A fitted model's guesses for real and hypothetical materials (not calculations):

When Y2C on H-terminated diamond(001) is calculated with ML-r²SCAN with HSE06 band edges (remark: this method failed a lab check), the electron barrier is 3.53 eV.

When the interface between RhSn and AlGaAs₂ (110) is calculated with ML-r²SCAN with HSE06 band edges (remark: this method failed a lab check), the electron barrier is 0.97 eV.

When the interface between NiAs and AlN (0001) is calculated with ML-r²SCAN with HSE06 band edges (remark: this method failed a lab check), the electron barrier is 2.15 eV.

We ran ML-r²SCAN with HSE06 band edges on the interface between TaPd₂ and InP (110) (remark: this method failed a lab check) and found that its electron barrier is 0.33 eV.